* Sc6FeSi3HPt4 (Amm2): ML-r²SCAN predicted energy gap 0.00 eV